Estimates for ideal, clean interfaces

When Cr<sub>5</sub>B<sub>3</sub>(001) [I4/mcm] on a Co<sub>2</sub>FeAl(110) [Fm-3m] substrate is calculated with ML-predicted r2SCAN+rVV10, the work of separation is 5.2 J/m².
When LaAsTe(001) [Pnma] on a BiCuS<sub>2</sub>(001) [Pnma] substrate is calculated with ML-predicted r2SCAN+rVV10, the work of separation is 0.7 J/m².
When MgI<sub>2</sub>(0001) [P-3m1] on a ThS<sub>2</sub>(001) [Pnma] substrate is calculated with ML-predicted r2SCAN+rVV10, the work of separation is 0.3 J/m².
When Ba(110) on a HfSiO<sub>4</sub>(100) substrate is calculated with ML-predicted r2SCAN+rVV10 (remark: this method failed a lab check: a work of adhesion's change between two substrates), the work of separation is 0.9 J/m².
When SrMg(110) [Pm-3m] on a TaN(100) [Fm-3m] substrate is calculated with ML-predicted r2SCAN+rVV10, the work of separation is 1.5 J/m².
We ran ML-predicted r2SCAN+rVV10 on Sr<sub>2</sub>SnS<sub>4</sub>(010) [Ama2] on a Sr<sub>3</sub>GeO(100) [Pnma] substrate and found that its work of separation is 1.5 J/m².
We ran ML-predicted r2SCAN+rVV10 on V<sub>3</sub>B<sub>2</sub>(100) [P4/mbm] on a KrF<sub>2</sub>(101) [I4/mmm] substrate (remark: this method failed a lab check: work of separation) and found that its work of separation is 6 J/m².
When Be(10-11) [P6<sub>3</sub>/mmc] on a NiMnSb(110) [F-43m] substrate is calculated with ML-predicted r2SCAN+rVV10, the work of separation is 2.6 J/m².
When R-3m CaCN2(11-20) on Pnnm RuSb2(010) is calculated with ML-predicted r2SCAN+rVV10, the work of separation is 0.4 J/m².
When NbTe<sub>4</sub>(100) [P4/mcc] on an AuSn(10-11) [P6<sub>3</sub>/mmc] substrate is calculated with ML-predicted r2SCAN+rVV10, the work of separation is 0.8 J/m².
We ran ML-predicted r2SCAN+rVV10 on Ag(110) [Fm-3m] on a Ta<sub>3</sub>B<sub>2</sub>(110) [P4/mbm] substrate and found that its work of separation is 2.9 J/m².
We ran ML-predicted r2SCAN+rVV10 on P63/mmc Co(0001) on P-3m1 BaMg2As2(0001) (remark: this method failed a lab check: work of separation) and found that its work of separation is 1.5 J/m².
When K<sub>2</sub>Te(111) [Fm-3m] on a TiS<sub>2</sub>(0001) [P-3m1] substrate is calculated with ML-predicted r2SCAN+rVV10, the work of separation is 0.4 J/m².
We ran ML-predicted r2SCAN+rVV10 on RbF(100) [Fm-3m] on a BaSnO<sub>3</sub>(110) [Pm-3m] substrate and found that its work of separation is 0.5 J/m².
When SrMg(111) [Pm-3m] on a Cu<sub>3</sub>Al(100) [Pmmn] substrate is calculated with ML-predicted r2SCAN+rVV10, the work of separation is 2 J/m².
When BaAg<sub>5</sub>(0001) [P6/mmm] on a ScAl<sub>3</sub>N<sub>4</sub>(010) [Cm] [wurtzite (11-20)] substrate is calculated with ML-predicted r2SCAN+rVV10 (remark: this method failed a lab check: work of separation), the work of separation is 1.2 J/m².
We ran ML-predicted r2SCAN+rVV10 on Ti<sub>3</sub>InN(111) [Pm-3m] on a Pd(110) [Fm-3m] substrate and found that its work of separation is 4.6 J/m².
When NbTe<sub>2</sub>(20-1) [C2/m] on an AlGaN<sub>2</sub>(100) [Pmc2<sub>1</sub>] [wurtzite (11-20)] substrate is calculated with ML-predicted r2SCAN+rVV10 (remark: this method failed a lab check: work of separation), the work of separation is 0.4 J/m².
We ran ML-predicted r2SCAN+rVV10 on Au(110) [Fm-3m] on a NbGa<sub>3</sub>(112) [I4/mmm] substrate and found that its work of separation is 2.3 J/m².
We ran ML-predicted r2SCAN+rVV10 on PtCoO<sub>2</sub>(0001) [R-3m] on a Cu<sub>2</sub>O(110) [Pn-3m] substrate (remark: this method failed a lab check: work of separation) and found that its work of separation is 3.3 J/m².
We ran ML-predicted r2SCAN+rVV10 on Al<sub>6</sub>Ge<sub>5</sub>(10-11) [R-3c] on a SrZnO<sub>2</sub>(100) [Pnma] substrate and found that its work of separation is 1.2 J/m².
When Ru(10-10) [P6<sub>3</sub>/mmc] on a W<sub>2</sub>C(101) [Pbcn] substrate is calculated with ML-predicted r2SCAN+rVV10, the work of separation is 5.2 J/m².
We ran ML-predicted r2SCAN+rVV10 on ZrAl<sub>3</sub>(001) [I4/mmm] on a ZrSi<sub>2</sub>(010) [Cmcm] substrate and found that its work of separation is 3 J/m².
When Ta<sub>2</sub>Si(211) [I4/mcm] on a Ti<sub>2</sub>GaC(0001) [P6<sub>3</sub>/mmc] substrate is calculated with ML-predicted r2SCAN+rVV10, the work of separation is 4.5 J/m².
When WC(10-11) [P-6m2] on a ThSe<sub>2</sub>(101) [Pnma] substrate is calculated with ML-predicted r2SCAN+rVV10 (remark: this method failed a lab check: work of separation), the work of separation is 2.2 J/m².
We ran ML-predicted r2SCAN+rVV10 on Zr<sub>3</sub>Te(100) [I-4] on an YB<sub>2</sub>(11-20) [P6/mmm] substrate and found that its work of separation is 3.2 J/m².
When Cu(111) [Fm-3m] on a BaS(100) [Fm-3m] substrate is calculated with ML-predicted r2SCAN+rVV10 (remark: this method failed a lab check: work of separation), the work of separation is 0.8 J/m².
We ran ML-predicted r2SCAN+rVV10 on Cu(111) on a ZrSi(111) substrate (remark: this method has passed no lab check, and failed one on pairs that react) and found that its work of separation is 2.8 J/m².
When Fm-3m Al(111) on Cmc21 Si2N2O(100) is calculated with ML-predicted r2SCAN+rVV10 (remark: this method failed a lab check: work of separation), the work of separation is 2.6 J/m².
We ran ML-predicted r2SCAN+rVV10 on R-3 CaPtF6(11-20) on R-3 CaSnF6(11-20) and found that its work of separation is 1.2 J/m².
We ran ML-predicted r2SCAN+rVV10 on TaN(10-11) [P-62m] on a Lu(0001) [P6<sub>3</sub>/mmc] substrate and found that its work of separation is 3.8 J/m².
We ran ML-predicted r2SCAN+rVV10 on KTaO<sub>3</sub>(110) [Pm-3m] on a Cu<sub>3</sub>TaTe<sub>4</sub>(100) [P-43m] substrate and found that its work of separation is 0.6 J/m².